- FrRb2AgF4 in P21/m: ML-HSE estimated direct band gap 4.6 eV